Estimated by a model fitted to DFT

Within ML-predicted r2SCAN, Sc on interstitial sites, q = +1 in 4H-SiC is found to have a migration barrier of 2.68 eV.